Predictions of a model fitted to DFT (not calculations).

ML-r2SCAN predicts that Sn4Si5O18 [#5] has a static dielectric constant of 7.2.
ML-r2SCAN gives Ca20Sn2Pb3Au15 [#123] a plasma frequency of 4.10 eV.
ML-HSE06 predicts that PbSn2O3 [#54] has an electronic contribution to the dielectric constant of 6.05.
ML-r2SCAN+rVV10 predicts that monolayer ZrNCl on PtTe has an unrelaxed work of adhesion of 0.23 J/m².
ML-HSE06 gives a missing Y atom in Y5O4(SeO3)2Br3 [#12] (remark: further charges may be stable) a (0/-1) level relative to the valence band maximum of 1.25 eV.
ML-r2SCAN predicts that the Ge–Mn antisite pair in TiMn6Ge6 [#191] (charge: 0) has a close anti-site pair energy of 2.44 eV.
ML-r2SCAN gives Sr2Mg2CdTeS4 [#15] an effective mass of holes of 0.81 m_0.
ML-r2SCAN+U predicts that GaNi6Ag4Rh2O16 [C2/m] has a bulk modulus K of 145 GPa.
ML-r2SCAN gives a Pt3Ag gate electrode on a-HfO2 (remark: a learned potential made the glass; this method failed a lab check) an effective gate work function φm,eff of 4.72 eV.
ML-r2SCAN+rVV10 gives a SrIn2P2(0001) [P6_3/mmc]/Cu(111) [Fm-3m] stack, lattice match 2 (remark: this method failed a lab check) a W_sep of 2.34 J/m².
ML-r2SCAN+rVV10 predicts that a (101)-oriented surface of Ca2LaAl2Bi8 [#58] has a work function of 4.01 eV.
ML-r2SCAN gives the NiAs/InGaAs2(110) contact an interfacial energy of 0.82 J/m².